Within ML-r²SCAN, intermetallic TaVRh2 (No. 51) is found to have an imaginary part of the interband dielectric function at 1 eV of 45.2. intermetallic Ca2IrRh3 (No. 31) was studied in ML-r²SCAN, where its imaginary part of the interband dielectric function at 1 eV equals 44.9. BiAlGa2 (P4/mmm) was studied in ML-r²SCAN, where its imaginary part of the interband dielectric function at 1 eV equals 67. Within ML-r²SCAN, intermetallic ZrNiGa2 (No. 63) is found to have an imaginary part of the interband dielectric function at 1 eV of 26.4. Within ML-r²SCAN, Fe10Co4IrPd2Rh2 (No. 156) is found to have an imaginary part of the interband dielectric function at 1 eV of 29.0. Within ML-r²SCAN, Ru4ZnSi3 (P4/mmm) is found to have an imaginary part of the interband dielectric function at 1 eV of 5.27. Within ML-r²SCAN, Ba2FeO3S (No. 129) is found to have an imaginary part of the interband dielectric function at 1 eV of 3.77. Within ML-r²SCAN, Ni9Si4La2 (I-42m) is found to have an imaginary part of the interband dielectric function at 1 eV of 35.6.